# Values estimated by a neural network for known or invented materials

Q: What does ML-r2SCAN+rVV10 with HSE06 band edges give for the B2 PrCd(100)/orthorhombic SnWO<sub>4</sub>(010) interface (remark: this method failed a lab check; 4f levels left out)?
A: The electron barrier is -0.09 eV.

Task: estimate the ML-PBEsol+SOC result for the hafnium selenide Hf<sub>2</sub>Se [No. 194].
Answer: resistivity at 300 K 57 μΩ cm

Q: What does ML-HSE06 give for a Cr atom occupying a Be lattice site (Cr<sub>Be</sub>) in lanthanum actinium beryllium sulfide LaAcBeS<sub>4</sub> [No. 74] (remark: further charges may be stable)?
A: The transition level above valence band (0/-1) is 1.85 eV.

Task: estimate the ML-r2SCAN result for ScFeGeTe [P3m1].
Answer: plasma frequency 1.91 eV